{"formula": "nickel orthotitanate", "sg": "P21/c", "xc": "ML-DFT-HSE06", "predicted E_gap [eV]": 3.90}
{"formula": "interface between a-Zr0.6Hf0.4O2 and InAlAs2", "xc": "ML-r2SCAN with hybrid band edges", "remark": "a learned potential made the glass; this method failed a lab check", "conduction band discontinuity (barrier for electrons) [eV]": 1.49}
{"formula": "Fr2BaNiF6", "sg": "Pbcn", "xc": "ML-r2SCAN+U", "electron band mass [m_0]": 21.9}
{"formula": "NbTiLiO5", "sg": "I4/m", "xc": "ML-DFT-r2SCAN", "r2SCAN-calculated ε_inf": 4.58}
{"formula": "film of brownmillerite Ba2In2O5(100) on cubic BaO(100)", "xc": "ML-r2SCAN+rVV10 with HSE06 band edges", "valence band step from BaO to Ba2In2O5 [eV]": 0.67}
{"formula": "film of rhombohedral BaTiO3(11-20) on CdSb-type ZnAs(010)", "xc": "ML-r2SCAN+rVV10 with HSE06 band edges", "valence band step from ZnAs to BaTiO3 [eV]": -3.18}
{"formula": "amorphous As27Ge8Ga3Se62", "xc": "ML-r2SCAN+D3", "remark": "a learned potential made the glass", "predicted gap without tail states [eV]": 1.72}
{"formula": "MnB in contact with ZnO(000-1)", "xc": "ML-r2SCAN with HSE06 band edges", "remark": "this method failed a lab check", "n-type Schottky barrier [eV]": -0.23}
{"formula": "amorphous Ge9As31Te10Se50 (at.%)", "xc": "ML-r2SCAN+D3", "remark": "a learned potential made the glass", "formation energy [eV atom⁻¹]": -0.04}
{"formula": "Ca2BiScO6", "sg": "P21/c", "case": "Cr on Bi's site", "xc": "ML-r2SCAN with HSE06 band edges", "remark": "further charges may be stable", "acceptor level (1-/0) above Ev [eV]": 2.12}
{"formula": "GaAs0.5Sb0.5/In0.125Ga0.875P interface, pseudomorphic on GaAs(001)", "xc": "ML-HSE06 with spin–orbit coupling", "remark": "this method failed a lab check", "valence band step from In0.125Ga0.875P to GaAs0.5Sb0.5 [eV]": 0.97}
{"formula": "orthorhombic NiSi(011) on top of β-TeO3(10-11)", "xc": "ML-r2SCAN+rVV10 with HSE06 band edges", "remark": "this method failed a lab check", "n-type Schottky barrier [eV]": -0.34}
{"formula": "amorphous (Bi2O3)0.869(SiO2)0.131", "xc": "ML-DFT-r2SCAN", "remark": "a learned potential made the glass", "static relative permittivity εr": 25.0}
{"formula": "Rh2SiSb", "sg": "R3", "xc": "ML-DFT-r2SCAN", "predicted E_gap [eV]": 0.00}
{"formula": "GaHf3B", "sg": "Cmcm", "xc": "ML-r2SCAN, quasi-harmonic to first order", "αV/3 at 300 K (r2SCAN) [10⁻⁶/K]": 7.3}
{"formula": "Co4Hf5", "sg": "R32", "xc": "ML-DFT-r2SCAN", "average linear thermal expansivity at T = 300 K [10⁻⁶/K]": 8.0}
{"formula": "SbSiSe3", "sg": "R-3", "case": "N on Se's site", "xc": "ML-r2SCAN+rVV10 with HSE06 band edges", "remark": "further charges may be stable", "acceptor level (1-/0) above Ev [eV]": 0.00}
{"formula": "cadmium carbodiimide", "sg": "R-3m", "case": "Li substitutional on Cd", "xc": "ML-r2SCAN with HSE06 band edges", "remark": "further charges may be stable", "acceptor level (1-/0) above Ev [eV]": 0.33}
{"formula": "Au8Cu2Pd5V5", "sg": "P2/c", "case": "(010) surface", "xc": "ML-RPBE", "RPBE Ead(OH) [eV]": 0.64}
{"formula": "TiAg2SrSe2S2", "sg": "P21", "xc": "ML-r2SCAN+rVV10", "electron band mass [m_0]": 1.83}
{"formula": "monolayer HfS2 on Al(110)", "xc": "ML-r2SCAN+rVV10", "unrelaxed work of adhesion [J m-2]": 0.73}
{"formula": "rock-salt PaN(111) on top of tetragonal CsN3(112)", "xc": "ML-r2SCAN+rVV10 with HSE06 band edges", "remark": "this method failed a lab check", "n-type Schottky barrier [eV]": 1.23}
{"formula": "YCaPt", "sg": "P-62m", "case": "(21-30) surface", "xc": "ML-DFT-r2SCAN", "specific surface energy [J m-2]": 0.89}
{"formula": "Sr2PdPtBi4", "sg": "Amm2", "xc": "ML-r2SCAN+rVV10", "formation enthalpy [eV atom⁻¹]": -0.67}
{"formula": "Ag with In in solid solution (550 K)", "xc": "ML-DFT-r2SCAN", "GB segregation free energy [eV]": -0.13}
{"formula": "PuNa2I4Br2", "sg": "C2/m", "xc": "ML-r2SCAN+rVV10", "electron band mass [m_0]": 14.3}
{"formula": "β-InGaO3/β-Al1.25Ga0.75O3 on β-Al0.5In0.25Sc1.25O3(−201)", "xc": "an ML model of a dielectric-dependent hybrid with spin–orbit coupling", "remark": "this method failed a lab check", "valence band step from β-Al1.25Ga0.75O3 to β-InGaO3 [eV]": 0.74}
{"formula": "Ba2PO3N", "sg": "Pnma", "case": "O vacancy, in the growth that favours it most", "xc": "ML-r2SCAN with HSE06 band edges", "remark": "further charges may be stable", "defect formation energy E^f for a mid-gap Fermi level [eV]": 0.73}
{"formula": "Fe5Ca3O3N5", "sg": "P4/mmm", "case": "(104) surface", "xc": "ML-DFT-r2SCAN", "specific surface energy [J m-2]": 1.15}
{"formula": "Fm-3m Al(100) on I4/mmm Ca2SnO4(001), fit 2", "xc": "ML-r2SCAN+rVV10 with HSE06 band edges", "remark": "this method failed a lab check", "n-type Schottky barrier [eV]": 0.43}
{"formula": "ScKSiO4", "sg": "P31c", "xc": "ML-DFT-r2SCAN", "high-frequency dielectric constant": 2.70}
{"formula": "AlLa2Te", "sg": "P4/mmm", "case": "vacancy-mediated La self-diffusion, path: the easiest", "xc": "ML-r2SCAN+rVV10 on a learned potential's paths", "migration barrier [eV]": 1.21}